A fitted model's guesses for known or invented materials.

Calculations on Na₄HfTe₄ (I4̄2m) with ML-r²SCAN+rVV10 shifted to the HSE06 gap yield an index of refraction at 589 nm for light polarized perpendicular to the c-axis of 2.4. Calculations on CaFeCoO₆ (P312) with ML-r²SCAN+U shifted to the HSE06 gap yield an index of refraction at 589 nm for light polarized perpendicular to the c-axis of 3.6. Calculations on Sm₆SO₁₂ (R3̄) with ML-r²SCAN shifted to the HSE06 gap yield an index of refraction at 589 nm for light polarized perpendicular to the c-axis of 2.0. With ML-r²SCAN+U shifted to the HSE06 gap, we obtain for Li₇Co₁₆CuSb₇O₄₅ (R3) an index of refraction at 589 nm for light polarized perpendicular to the c-axis of 2.3. With ML-r²SCAN shifted to the HSE06 gap, we obtain for Ag₃ScSe₃ (R3̄) an index of refraction at 589 nm for light polarized perpendicular to the c-axis of 3.6. Calculations on PrOBr (P4/nmm) with ML-r²SCAN shifted to the HSE06 gap yield an index of refraction at 589 nm for light polarized perpendicular to the c-axis of 2.1. Calculations on SrHgPF (P4/nmm) with ML-r²SCAN shifted to the HSE06 gap yield an index of refraction at 589 nm for light polarized perpendicular to the c-axis of 3.5. With ML-r²SCAN shifted to the HSE06 gap, we obtain for Ba2MgHf2O7 (P-421m) an index of refraction at 589 nm for light polarized perpendicular to the c-axis of 1.9.